All results below come from a machine-learned surrogate that estimates what the named method would give; none is a calculation or measurement. Some random noise has been added.

The pair binding strength (energy by which the neutral pair lies below its separate neutral constituents) that estimated HSE06 assigns to Sc at an interstitial site adjacent to an extra Co atom between lattice sites in fluorite CeO2 is 1.0 eV.
The estimated HSE06 number for the binding energy (separated minus paired, all defects neutral) of the Si monovacancy adjacent to a single W atom replacing Si in SiGe (F-43m) is about 2.9 eV.
Our estimated HSE06 estimate of the binding energy (neutral pair relative to its separate neutral parts, positive if bound) for one Sc atom in place of a host Ge atom and a single Al atom replacing Ge side by side in SiGe, ordered as zinc blende (the real alloy is random) is about 0.6 eV.
With the estimated HSE06 functional, the pair binding strength (energy by which the neutral pair lies below its separate neutral constituents) for one Be atom in place of a host Ge atom and In at a site normally held by Ge in adjacent positions in the SiGe (F-43m) lattice works out to 0.8 eV.
Note on a single Pt atom replacing Zr next to an interstitial O atom in ZrSiO4 (I41/amd) (remark: all defects neutral): binding energy with estimated HSE06 is about 0.71 eV.
Turning to the V/Si(110) interface with N at an interstitial site (remark: an idealized interface), the estimated r2SCAN best-site segregation energy amounts to -2.0 eV.
Estimated HSE06 puts the binding energy (cost of moving the two defects far apart, all species neutral) for the 1NN complex of a single O interstitial with Cr at an interstitial site in silicon at 0.7 eV.
Estimated r2SCAN | the Ni interstitial in the interfacial region of amorphous Hf2La2O7/Si(001) (remark: an idealized interface; a learned potential made the glass) | best-site segregation energy (interface minus semiconductor interior) | 0.1 eV
The relaxed work of separation obtained with estimated r2SCAN+rVV10 for a film of Ru(0001) on LaAlO3(10-10) (rhombohedral perovskite structure) with 0.29 ML of C at the interface (remark: this method failed a lab check: a work of adhesion's change between two substrates) is about 1.24 J/m².
